Formula, Symmetry, System, Theory, Remark, Result
Sc5HfP6, C2/m, -, ML-DFT-r2SCAN, -, predicted band gap Eg 0.00 eV
"Pm-3m ZrRh3 (100)/I4/mcm Mo2B (101) interface, coincidence cell 2", -, -, ML-r2SCAN+rVV10, this method failed a lab check, work of separation W_sep 5.26 J/m²
hexagonal CaCu2As2 (11-20), P-6m2, -, ML-DFT-PBEsol, -, surface formation energy 0.73 J/m²
Cmce P (010)/R-3c InBO3 (10-14) interface, -, -, ML-r2SCAN+rVV10, this method failed a lab check, work of separation W_sep 0.38 J/m²
rhombohedral SrAg4P2, R-3m, "phosphorus–silver anti-site defect pair, charge: 0", ML-DFT-r2SCAN, -, swap energy ΔE_swap for two nearby atoms 1.89 eV
P-3m1 CaMg2N2 (0001)/R-3m SnSb2Te4 (0001) interface, -, -, ML-r2SCAN+rVV10, this method failed a lab check, work of separation W_sep 0.45 J/m²
orthorhombic Ag3NbS4 (210), Pnma, -, ML-r2SCAN+rVV10, -, surface formation energy 0.36 J/m²
La3Y4S8, C2/m, -, ML-r2SCAN+rVV10, -, rigidity modulus 46.3 GPa
In0.25Al0.4375Ga0.3125N/Al0.3125Ga0.6875N on GaN(10−10), -, -, ML-HSE06 + spin-orbit coupling, this method failed a lab check, conduction band offset ΔEc (positive if lower in In0.25Al0.4375Ga0.3125N) 0.50 eV
"melt-quenched amorphous Se-Zr (44 at.% Zr, balance Se)", -, -, ML-r2SCAN+rVV10, a learned potential made the glass, mass density 5.74 g cm⁻³
single-layer Bi2Se3 contacted by Cd (10-10), -, -, ML-r2SCAN+rVV10, -, ideal work of separation (unrelaxed) 0.45 J/m²
RhPtBi2, P-3m1, -, ML-DFT-r2SCAN, -, ΔHf -0.23 eV per atom